Formula  Symmetry  Case  Theory  Remark  Result
HfTiSn6O16  Cmm2  (0 0 1) facet  ML-r2SCAN  -  surface energy σ 1.44 J m⁻²
Ta–Fe–Se glass (55 at.% Ta, 17 at.% Fe and 28 at.% Se)  -  -  ML-r2SCAN with HSE06's shift  a learned potential made the glass; this method failed a lab check  estimated Tauc gap energy E_T 2.61 eV
Sn  Fd-3m  dilute Mn solute  ML-r2SCAN  -  solution energy E_sol (elemental solute reference) 1.18 eV
LaScO3/BaTiO3 on KTa0.25Nb0.75O3(001)  -  -  an ML model of a dielectric-dependent hybrid + spin-orbit coupling  this method failed a lab check  valence band offset (LaScO3 relative to BaTiO3) -0.26 eV